Task: estimate the ML-r2SCAN+rVV10 result for the BN(0001) (layered boron nitride structure)/CuAu(101) interface (remark: this method failed a lab check).
Answer: interfacial work of separation 0.45 J/m²

Q: What does ML-r2SCAN+rVV10 give for the Al2O3(100) (β-gallia structure)/Zn(0001) interface (remark: this method failed a lab check)?
A: The interfacial work of separation is 0.40 J/m².

Q: What does ML-r2SCAN+rVV10 give for the WO2(111) (tugarinovite structure)/TiN(001) interface (remark: this method failed a lab check)?
A: The interfacial work of separation is 1.72 J/m².

Q: What does ML-r2SCAN+rVV10 give for Ni(111) on TiAl-ended Ti3AlN(001) (antiperovskite structure) (remark: this method failed a lab check)?
A: The interfacial work of separation is 4.19 J/m².

Task: estimate the ML-r2SCAN+rVV10 result for the In2O3(0001) (corundum structure)/Pb(001) interface (remark: this method failed a lab check).
Answer: interfacial work of separation 0.96 J/m²

Q: What does ML-r2SCAN+rVV10 give for the MgTiO3(0001) (ilmenite structure)/Ga(010) interface (remark: this method failed a lab check)?
A: The interfacial work of separation is 0.64 J/m².

Q: What does ML-r2SCAN+rVV10 give for Ni(001) on ScB2(10−11) (aluminium diboride structure) (remark: this method failed a lab check)?
A: The interfacial work of separation is 4.12 J/m².

Q: What does ML-r2SCAN+rVV10 give for the Ta-terminated TaN(0001) (ε-TaN structure)/CuAu(101) interface (remark: this method failed a lab check)?
A: The interfacial work of separation is 4.48 J/m².

Task: estimate the ML-r2SCAN+rVV10 result for In(101) on Zr-ended SrZrO3(010) (orthorhombic perovskite structure) (remark: this method failed a lab check).
Answer: interfacial work of separation 0.70 J/m²

Q: What does ML-r2SCAN+rVV10 give for the Ti-terminated Ti2SnC(0001) (211 MAX structure)/Tl(0001) interface (remark: this method failed a lab check)?
A: The interfacial work of separation is 2.46 J/m².

Task: estimate the ML-r2SCAN+rVV10 result for the ZrC(001) (rock salt structure)/Hf(0001) interface (remark: this method failed a lab check).
Answer: interfacial work of separation 3.22 J/m²

Q: What does ML-r2SCAN+rVV10 give for W(110) on TaSi2(10−11) (C40 structure) (remark: this method failed a lab check)?
A: The interfacial work of separation is 4.46 J/m².

Task: estimate the ML-r2SCAN+rVV10 result for the Hf-terminated SrHfO3(010) (orthorhombic perovskite structure)/Cu(001) interface (remark: this method failed a lab check).
Answer: interfacial work of separation 1.29 J/m²

Q: What does ML-r2SCAN+rVV10 give for the B2O3(01−11) (trigonal boria structure)/Re(0001) interface (remark: this method failed a lab check)?
A: The interfacial work of separation is 0.62 J/m².

Task: estimate the ML-r2SCAN+rVV10 result for NiAl(110) on LiAlO2(100) (γ-LiAlO2 structure) (remark: this method failed a lab check).
Answer: interfacial work of separation 0.49 J/m²

Task: estimate the ML-r2SCAN+rVV10 result for the Si3N4(10−10) (β-silicon nitride structure)/CuAu(101) interface (remark: this method failed a lab check).
Answer: interfacial work of separation 1.68 J/m²

Task: estimate the ML-r2SCAN+rVV10 result for Al3Sc(111) on NiSi(011) (MnP structure) (remark: this method failed a lab check).
Answer: interfacial work of separation 2.56 J/m²

Task: estimate the ML-r2SCAN+rVV10 result for the TaN(001) (rock salt structure)/Pb(001) interface (remark: this method failed a lab check).
Answer: interfacial work of separation 1.21 J/m²

Task: estimate the ML-r2SCAN+rVV10 result for the BaO(110) (rock salt structure)/Ni(111) interface (remark: this method failed a lab check).
Answer: interfacial work of separation 1.30 J/m²

Task: estimate the ML-r2SCAN+rVV10 result for the TaSi2(10−11) (C40 structure)/Mo(110) interface (remark: this method failed a lab check).
Answer: interfacial work of separation 4.32 J/m²

Task: estimate the ML-r2SCAN+rVV10 result for the Hf-terminated SrHfO3(010) (orthorhombic perovskite structure)/CuPd(110) interface (remark: this method failed a lab check).
Answer: interfacial work of separation 1.41 J/m²

Q: What does ML-r2SCAN+rVV10 give for the CeO2(111) (fluorite structure)/Re(0001) interface (remark: this method failed a lab check)?
A: The interfacial work of separation is 2.03 J/m².

Task: estimate the ML-r2SCAN+rVV10 result for the ScPO4(100) (zircon structure)/Pb(111) interface (remark: this method failed a lab check).
Answer: interfacial work of separation 0.36 J/m²

Task: estimate the ML-r2SCAN+rVV10 result for Mo(110) on ZrN(001) (rock salt structure) (remark: this method failed a lab check).
Answer: interfacial work of separation 3.23 J/m²